Note: every value here is a machine-learned estimate of the named method's result; none was calculated or measured. Some random noise has been added.

With ML-predicted HSE06, the pair dissociation energy (energy needed to split the neutral pair into isolated neutral defects) for the nearest-neighbour pair of vanadium on the Al sublattice and the F-on-O substitution in α-Al2O3 is 1.0 eV.
The predicted pair binding energy (neutral charge states, negative if unbound) for a vacancy on the S sublattice and a single Cl adatom side by side in monolayer MoS2, using ML-predicted HSE06, is 4.1 eV.
Estimated interstitial trapping energy for Ge (Fd-3m) containing Pt at an interstitial site attached to the C3V cluster (remark: all defects neutral) (ML-predicted HSE06): 3.5 eV.
The predicted work of separation after relaxation for Bi(0001) on GaN(10-10) (wurtzite structure) with 7.6 H atoms per square nanometre where the two meet (remark: not checked against measurements), using ML-predicted r2SCAN, is 0.1 J/m2.
With the ML-predicted r2SCAN functional, the segregation energy (energy change on moving the dopant from inside the semiconductor to its most stable interface site) for As on the Si sublattice where LaC2 meets Si(001) (remark: an idealized interface) works out to about -1.7 eV.
ML-predicted r2SCAN predicts the relaxed work of separation for Mo(110) on MnP-type PtSi(111) with 6.8e14 Cl atoms per square centimetre between them (remark: not checked against measurements) to be 0.0 J/m².
If you need the capture energy (drop in energy on adding one neutral interstitial to the neutral cluster) for Si containing an interstitial O atom attached to the vacancy-dopant cluster Al2V, ML-predicted HSE06 gives 2.67 eV.
